Rough figures, taken from calculations and perturbed at random

Compound	Symmetry	System	Method	Remark	Result
beta-Ga2O3	-	pair made of a Zr-on-Ga substitution and an O vacancy (Zr_Ga–V_O)	approximate HSE	-	binding energy E_b ((Zr_Ga–V_O)[0] from Zr_Ga[1+] + V_O[0] + e⁻, energy cost of separating the pair) -0.34 eV
Si	-	pair made of Se at a substitutional site and Se at a substitutional site (Se_Si–Se_Si)	approximate HSE	-	binding energy E_b (neutral defects, energy cost of separating the pair) 1.65 eV
baddeleyite-type HfO2	-	pair made of a F-on-O substitution and a Mg-on-Hf substitution (F_O–Mg_Hf)	approximate HSE	-	binding energy E_b (neutral defects, energy cost of separating the pair) 4.24 eV
α-quartz SiO2	#154	pair made of a C-on-Si substitution and a Mg-on-Si substitution (C_Si–Mg_Si)	approximate HSE	C_Si–Mg_Si can rearrange into a lower defect	binding energy E_b ((C_Si–Mg_Si)[1-] from C_Si[0] + Mg_Si[1-], energy cost of separating the pair) 1.33 eV
4H-SiC	-	pair made of a Cl-on-C substitution and an interstitial F atom (Cl_C–F_i)	approximate HSE	-	binding energy E_b ((Cl_C–F_i)[1+] from Cl_C[2+] + F_i[1-], energy cost of separating the pair) 1.51 eV
beta-Si3N4	P63/m	P on Si's site next to interstitial O	approximate HSE	-	binding energy E_b (p-type limit, E_F = E_v, energy cost of separating the pair) -0.17 eV
HfZrO4	#7	pair made of a C-on-O substitution and an O vacancy (C_O–V_O), ordered alloy	approximate HSE	-	binding energy E_b ((C_O–V_O)[2-] from C_O[2-] + V_O[0], energy cost of separating the pair) 0.3 eV
monoclinic ZrO2	-	pair made of a F-on-O substitution and a La-on-Zr substitution (F_O–La_Zr)	approximate HSE	the host may rearrange around F_O–La_Zr(+2); the host may rearrange around La_Zr(+1)	binding energy E_b ((F_O–La_Zr)[2+] from F_O[1+] + La_Zr[1+], energy cost of separating the pair) -0.3 eV
theta-Al2O3	C2/m	Hf on Al's site next to a vacancy of Al	approximate HSE	-	binding energy E_b (neutral defects, energy cost of separating the pair) 4.94 eV